Estimates for ideal, clean interfaces

At the surrogate r2SCAN+rVV10 level, Pm-3m BaSnO<sub>3</sub> (110) with a Pbam Ca<sub>2</sub>SnO<sub>4</sub> (010) overlayer shows a work of separation W<sub>sep</sub> of 1.87 J/m2.

At the surrogate r2SCAN+rVV10 level, Pnma PdSi(011) on P63/mmc NbSe2(0001) shows a work of separation W<sub>sep</sub> of 1.04 J/m2.

According to surrogate r2SCAN+rVV10, Pm-3m BaMoO<sub>3</sub> (111) with a P6<sub>3</sub>/mmc Zn (0001) overlayer has a work of separation W<sub>sep</sub> of 1.99 J/m2.

At the surrogate r2SCAN+rVV10 level, Fm-3m ThN(100) on P-3m1 Ag2BaS2(0001) (remark: this method failed a lab check: work of separation) shows a work of separation W<sub>sep</sub> of 1.58 J/m2.

According to surrogate r2SCAN+rVV10, Ccce AuSn4(010) on R-3m CuGaO2(01-12) (remark: this method failed a lab check: work of separation) has a work of separation W<sub>sep</sub> of 0.53 J/m2.

At the surrogate r2SCAN+rVV10 level, Pm-3m LaCd (110) with a Fm-3m Au (111) overlayer shows a work of separation W<sub>sep</sub> of 2.79 J/m2.

According to surrogate r2SCAN+rVV10, R-3m CaGa<sub>2</sub>As<sub>2</sub> (11-20) with an I4/mmm La<sub>2</sub>BiO<sub>2</sub> (103) overlayer (remark: this method failed a lab check: work of separation) has a work of separation W<sub>sep</sub> of 0.99 J/m2.

According to surrogate r2SCAN+rVV10, Fm-3m Ir(111) on Fd-3m NdPt2(100) has a work of separation W<sub>sep</sub> of 3.77 J/m2.

According to surrogate r2SCAN+rVV10, Imma BaAg2(011) on P42/mnm SnO2(101) (remark: this method failed a lab check: work of separation) has a work of separation W<sub>sep</sub> of 1.89 J/m2.

At the surrogate r2SCAN+rVV10 level, Im-3m Mo(111) on P-3m1 CaMg2N2(0001) (remark: this method failed a lab check: work of separation) shows a work of separation W<sub>sep</sub> of 2.04 J/m2.

According to surrogate r2SCAN+rVV10, Pm-3m Fe<sub>4</sub>N (100) with an I4/mcm Mo<sub>2</sub>B (001) overlayer has a work of separation W<sub>sep</sub> of 6.51 J/m2.

At the surrogate r2SCAN+rVV10 level, R-3m KLaS<sub>2</sub> (10-11) with a Fm-3m Ni (111) overlayer (remark: this method failed a lab check: work of separation) shows a work of separation W<sub>sep</sub> of 1.39 J/m2.

According to surrogate r2SCAN+rVV10, P4/nmm TmOI (001) with a Cmc2<sub>1</sub> WP<sub>2</sub> (021) overlayer (remark: this method failed a lab check: work of separation) has a work of separation W<sub>sep</sub> of 0.18 J/m2.

According to surrogate r2SCAN+rVV10, I4/mmm TiAl<sub>3</sub> (112) with an I4<sub>1</sub>/amd Mo<sub>2</sub>N (100) overlayer has a work of separation W<sub>sep</sub> of 3.24 J/m2.

At the surrogate r2SCAN+rVV10 level, Pm-3m PrB6(111) on P63/mmc Zr3Al3C5(0001) shows a work of separation W<sub>sep</sub> of 2.37 J/m2.

According to surrogate r2SCAN+rVV10, Pm-3m VRh<sub>3</sub> (110) with a Pnma SrRuO<sub>3</sub> (010) overlayer has a work of separation W<sub>sep</sub> of 4 J/m2.